Estimated by a model fitted to DFT

We ran surrogate HSE06 hybrid DFT on a Ge–Y defect pair (Ge_Ga–Y_Ga) in GaN and found that its association energy (Fermi level at the conduction band minimum, energy cost of separating the pair) is 0.06 eV. When a Co–Li defect pair (Co_i–Li_i) in beta-Ga2O3 is calculated with ML-HSE06 hybrid DFT, the association energy (Fermi level at the conduction band minimum, energy cost of separating the pair) is -0.28 eV. We ran ML-estimated HSE06 hybrid DFT on Hf on Si's site next to Ti on Si's site in Si2N2O in Cmc21 and found that its association energy (Hf_Si (q = 0) + Ti_Si (q = -1) -> (Hf_Si–Ti_Si) (q = -1), energy cost of separating the pair) is 0.32 eV. When a Ba–P defect pair (Ba_Ga–P_Ga) in AsGa is calculated with surrogate HSE06 hybrid DFT, the association energy (Ba_Ga (q = -1) + P_Ga (q = 0) -> (Ba_Ga–P_Ga) (q = -1), energy cost of separating the pair) is 0.53 eV.